Estimates, from a fitted model

# ML-estimated formation enthalpy per atom [eV per atom]
Ge3Pt2 = -0.38
yttrium gallium selenide YGa₂Se₄ [P4/nnc] = -1.3
Mn₄Ge₂Pd₃O₁₁ = -1.7
Ga-Ni compound Ga₃Ni = -0.31
platinum magnesium oxide Pt₀.₂Mg₀.₈O = -2.5
CrIn2 = 0.00
Li-In compound Li₀.₈In₁.₂ [Fd-3m] = -0.26
rhenium tetrafluoride = -2.1
gadolinium oxide Gd₄O₃ = -2.7
calcium oxide Ca₂O₅ = -2.0
PtBr2 = -0.32
MoGeS₄ [I4₁/a] = -0.60
TeSO₄ = -1.2
H₃BN₂ = -0.50
rubidium nickel oxide RbNi₃O₄ = -1.3
HgGe₂Br₅ = -0.63